Provenance: each value below was estimated by a machine-learned model emulating the named method, and none was calculated or measured. Some random noise has been added.

If you need the interfacial segregation energy for a single Li interstitial at the Ru (hcp)/SiGe(001) interface (remark: an idealized interface), ML-predicted r2SCAN gives about -0.7 eV.
Applied to the defect in Si made by adding an extra F atom between lattice sites to the vacancy-centred B3V cluster, ML-predicted HSE06 gives the interstitial detachment energy (cost of moving the added interstitial far from the cluster, all species neutral) as 3.7 eV.
The ML-predicted r2SCAN data give the interfacial segregation energy (energy at the preferred interface site, taking the semiconductor interior as zero) for interstitial Ru at an interface site in the Y3Si5/SiGe(001) stack (remark: an idealized interface) as -2.8 eV.
We report the ML-predicted HSE06 defect-pair binding energy for the Hf_i defect paired with P on the O sublattice at nearest-neighbour distance in rutile GeO2 (remark: all defects neutral) as 2.1 eV.
Density functional theory with ML-predicted HSE06 puts the interstitial detachment energy (cost of moving the added interstitial far from the cluster, all species neutral) for one Co atom in an interstitial position bound to the dopant-decorated vacancy B3V in Si at about 2.80 eV.
